Predictions of a model fitted to DFT:

Calculations on the interface between AlPb and HfO2 with ML-DFT-r2SCAN (remark: a learned potential made the glass) yield an ideal work of separation with unrelaxed surfaces of 1.13 J m-2.
Calculations on HfTa on amorphous Al2O3 with 4.5 O/nm² between them with ML-DFT-r2SCAN (remark: a learned potential made the glass) yield an ideal work of separation with unrelaxed surfaces of 2.83 J m-2.
With ML-DFT-r2SCAN, we obtain for the interface between Ca3V and ZrO2 (remark: a learned potential made the glass) an ideal work of separation with unrelaxed surfaces of 3.55 J m-2.
With ML-DFT-r2SCAN, we obtain for the interface between W3Ir and HfSiO4 (remark: a learned potential made the glass) an ideal work of separation with unrelaxed surfaces of 1.79 J m-2.